# Learned estimates of DFT results for known or invented materials (not simulated directly)

According to ML-r2SCAN, Nb2O5 (P212121) has a mean lattice thermal conductivity with one isotope of each element at 300 K by the Boltzmann equation in r2SCAN of 2.9 W/(m K).

According to ML-r2SCAN, the triclinic Pd₇ZnSi₈(001) surface (P1̄) has a work function of 4.7 eV.